Estimated by a model fitted to DFT

Within ML-HSE06, the Ge_Zn-W_Zn complex in InGaZnO4 (P2/m) (an ordered alloy) is found to have a binding energy, neutral complex from neutral partners of -0.31 eV. Within estimated r2SCAN, Mn atom at an interstitial site in the 0 charge state in GeO2 (α-quartz) is found to have a diffusion barrier of 0.35 eV. Bi substituting for C next to a Li_C substitution in 3C-SiC (F-43m) was studied in ML-estimated HSE06, where its pair binding energy for a Fermi level at mid-gap equals 1.41 eV. A complex of a Cl_i interstitial and a Li interstitial in alpha-Ge was studied in estimated HSE06, where its binding energy when E_F lies at the valence band's top equals 0.03 eV. Within surrogate r2SCAN, the +5 state of the interstitial Ta atom in Al2O3 (C2/m) (θ-phase) is found to have a kinetic barrier to long-range diffusion of 2.49 eV. Within estimated HSE06, interstitially diffusing As carrying total charge -1 in wurtzite BeO is found to have a hopping barrier for long-range diffusion of 1.27 eV. Within estimated HSE06, a complex of Li at a Ga site and Sc replacing a Ga atom in β-Ga2O3 is found to have a pair binding energy for a Fermi level at the conduction band's bottom of 0.12 eV. Within ML-predicted HSE06, sulfur migration by the interstitial mechanism in SnO2 (P42/mnm) (rutile, charge +4) is found to have a rate-limiting migration barrier of 1.61 eV. Within ML-HSE06, interstitial N next to interstitial O in wurtzite GaN (P63mc) is found to have a stabilization energy of the pair in N_i(-1) + O_i(0) → N_i–O_i(-1) of 1.45 eV. Substitutional F on the As site next to Sc at a site normally held by Al in zinc-blende AlAs (F-43m) was studied in estimated HSE06 (remark: shallow levels aren't counted), where its transition level above valence band (+1/0) equals 0.92 eV. Within ML-HSE06, the O_As-Fe_i pair in zinc-blende GaAs is found to have a binding energy in the neutral charge state of 0.81 eV. Within surrogate HSE06, substitutional Sn on the Si site paired with the In-on-Si substitution at nearest-neighbour distance in β-Si3N4 is found to have a binding energy (positive if they attract) (between neutral defects) of -0.02 eV. The Cd_La-Sc_La complex in hexagonal La2O3 was studied in ML-estimated HSE06 (remark: shallow levels aren't counted), where its E(+1/0) − E_VBM equals 0.75 eV. The V_Si-Fe_i complex in Si-I was studied in ML-estimated HSE06 (remark: shallow levels aren't counted), where its transition level for 0/-1 relative to the VBM equals 0.81 eV. The +1 state of Ga_i in zinc-blende ZnSe was studied in ML-r2SCAN, where its diffusion barrier equals 0.96 eV. The +1 state of O-site P with an adjacent O vacancy in polar orthorhombic HfO2 was studied in surrogate r2SCAN, where its rate-limiting migration barrier equals 1.65 eV.